Surrogate-model predictions for real and hypothetical materials (not calculations).

a-Hf₀.₃₉Y₀.₃₃B₀.₂₈O₁.₇ was studied in ML-r2SCAN meta-GGA (remark: a learned potential made the glass), where its static relative permittivity equals 15.2.
a-Ge₀.₂₁Te₀.₁Se₀.₆₉ was studied in ML-r2SCAN meta-GGA (remark: a learned potential made the glass), where its static relative permittivity equals 9.4.
Within ML-r2SCAN meta-GGA, a-Ge₀.₅₈Ti₀.₄₂O₂ (remark: a learned potential made the glass) is found to have a static relative permittivity of 10.7.
Within ML-r2SCAN meta-GGA, amorphous H29Si31N18O22 at 2.432 g/cm³ (remark: a learned potential made the glass) is found to have a static relative permittivity of 5.83.
a-Si₀.₄₇La₀.₃₂Sr₀.₂₁O₁.₆₃ was studied in ML-r2SCAN meta-GGA (remark: a learned potential made the glass), where its static relative permittivity equals 12.5.
amorphous Cr46Ti41Sr13 oxide was studied in ML-r2SCAN meta-GGA (remark: a learned potential made the glass), where its static relative permittivity equals 18.6.
amorphous aluminum hafnium lanthanum oxynitride (Hf/(Al+Hf+La) = 0.32, La/(Al+Hf+La) = 0.29, N/(N+O) = 0.09) was studied in ML-r2SCAN meta-GGA (remark: a learned potential made the glass), where its static relative permittivity equals 17.4.
Within ML-r2SCAN meta-GGA, amorphous Hf40Ti38Al17Si5 oxide (remark: a learned potential made the glass) is found to have a static relative permittivity of 18.9.
Within ML-r2SCAN meta-GGA, amorphous Al50Hf26Si24 oxide (remark: a learned potential made the glass) is found to have a static relative permittivity of 9.5.
Within ML-r2SCAN meta-GGA, a-Ge₀.₅Nb₀.₄Al₀.₁O₂.₁₅ (remark: a learned potential made the glass) is found to have a static relative permittivity of 10.1.
a-Si₀.₅₆Al₀.₃₂La₀.₁₂O₁.₇₈ was studied in ML-r2SCAN meta-GGA (remark: a learned potential made the glass), where its static relative permittivity equals 7.10.
a-Si₀.₆₇Ge₀.₁₃Zn₀.₁₁Al₀.₀₉O₁.₈₅ was studied in ML-r2SCAN meta-GGA (remark: a learned potential made the glass), where its static relative permittivity equals 4.88.
Within ML-r2SCAN meta-GGA, amorphous Si87Ba6Ti4B3 oxynitride with 50% N (remark: a learned potential made the glass) is found to have a static relative permittivity of 7.34.
Within ML-r2SCAN meta-GGA, amorphous In23.2Zr9.5Ga5.3O61.9 (remark: a learned potential made the glass) is found to have a static relative permittivity of 17.4.
Within ML-r2SCAN meta-GGA, amorphous Zn63Co30Ga7 oxide (remark: a learned potential made the glass) is found to have a static relative permittivity of 13.1.
a-W₀.₅Te₀.₃La₀.₂O₂.₄ was studied in ML-r2SCAN meta-GGA (remark: a learned potential made the glass), where its static relative permittivity equals 14.6.
a-Zr₀.₉₅La₀.₀₅O₁.₉₈ was studied in ML-r2SCAN meta-GGA (remark: a learned potential made the glass), where its static relative permittivity equals 24.4.
a-Al₀.₆₁Ta₀.₃₉O₁.₈₉ was studied in ML-r2SCAN meta-GGA (remark: a learned potential made the glass), where its static relative permittivity equals 11.8.
a-Sn₀.₄₄Ga₀.₂₄Ti₀.₂Zn₀.₁₂O₁.₇₆ was studied in ML-r2SCAN meta-GGA (remark: a learned potential made the glass), where its static relative permittivity equals 15.5.
amorphous Si60Fe25Zr15 oxide was studied in ML-r2SCAN meta-GGA (remark: a learned potential made the glass), where its static relative permittivity equals 6.80.
amorphous Sn59Au34Si7 oxide was studied in ML-r2SCAN meta-GGA (remark: a learned potential made the glass), where its static relative permittivity equals 14.3.
a-Nb₀.₄₃Si₀.₃₆P₀.₂₁O₂.₃₂ was studied in ML-r2SCAN meta-GGA (remark: a learned potential made the glass), where its static relative permittivity equals 9.2.
amorphous As29Ge15Sn14Te42 was studied in ML-r2SCAN meta-GGA (remark: a learned potential made the glass), where its static relative permittivity equals 30.5.
a-Al₀.₅Ge₀.₃₂Si₀.₁₃Bi₀.₀₅O₁.₇₃ was studied in ML-r2SCAN meta-GGA (remark: a learned potential made the glass), where its static relative permittivity equals 8.0.